Surrogate-model predictions

- BeSe(110) [F$\bar{4}$3m]/Sc$_{2}$O$_{3}$(110) [Ia$\bar{3}$]: ML-r²SCAN+rVV10 work of separation 1.8 J/m²